orthorhombic PdCu₆Ga (Amm2); ML-r2SCAN; bare plasma frequency ωpl: 6.72 eV